Learned estimates of DFT results for known or invented materials.

compound & symmetry & system & functional & remark & result \\
\hline
amorphous SiO2/HfO2 with an oxide layer of 75% Mo and 25% Be & - & - & ML-r2SCAN & a learned potential made the glass; this method failed a lab check; the HfO2 is largely crystalline & shift in threshold voltage -0.121 V \\
BaPt3Zn2 & P6/mmm & (30-31) surface & ML-r²SCAN+rVV10 & - & WF 3.64 eV \\